Estimates for ideal, clean interfaces

formula, method, remark, W_sep [J m⁻²]
Im-3m Mo(110) on P6/mmm TaB2(0001), ML-estimated r²SCAN+rVV10, -, 5.62
Pm-3m MgPd(110) on Pnma NdBO3(100), ML-estimated r²SCAN+rVV10, this method failed a lab check: work of separation, 1.07
P-6m2 LiPd(10-10) on R-3m NaLuS2(10-14), ML-estimated r²SCAN+rVV10, this method failed a lab check: work of separation, 1.3
zirconium (10-11) [P6_3/mmc]/strontium indate (100) [Pnma] interface, ML-estimated r²SCAN+rVV10, this method failed a lab check: work of separation, 4.55
PtAl (110) [P2_13]/SrTl (110) [Pm-3m] interface, ML-estimated r²SCAN+rVV10, -, 2.19
zirconium (10-11) [P6_3/mmc]/IrGe4 (10-11) [P3_121] interface, ML-estimated r²SCAN+rVV10, -, 3.61
zirconium silicon sulfide (001) [P4/nmm]/pentaniobium trisilicide (100) [I4/mcm] interface, ML-estimated r²SCAN+rVV10, -, 2.16
Cu2CdGeTe4 (001) [I-42m]/cadmium selenide (100) [F-43m] interface, ML-estimated r²SCAN+rVV10, -, 1
titanium monosilicide (110) [Pnma]/Ta3Al2C (100) [P4_132] interface, ML-estimated r²SCAN+rVV10, -, 3.54
Pm-3m LiTl(100) on Fm-3m Pt(100), ML-estimated r²SCAN+rVV10, -, 3.54
magnesium niobate (010) [Pbcn]/silica (100) [I-42d] interface, ML-estimated r²SCAN+rVV10, -, 1.56
strontium (001)/FeSi-structured rhodium silicide (110) interface, ML-estimated r²SCAN+rVV10, "this method has passed no lab check, and failed one on pairs that react", 2.03
Fm-3m ScSe(100) on R-3m PdCoO2(01-15), ML-estimated r²SCAN+rVV10, -, 2.98
Ba3P4 (010) [Fdd2]/Cu2HgSiS4 (010) [Pmn2_1] interface, ML-estimated r²SCAN+rVV10, -, 0.75
Pm-3m TaIr3(100) on I4/mmm MoSi2(001), ML-estimated r²SCAN+rVV10, -, 5.26
I41/amd YSi2(001) on P4/mmm MnPt(101), ML-estimated r²SCAN+rVV10, -, 2.96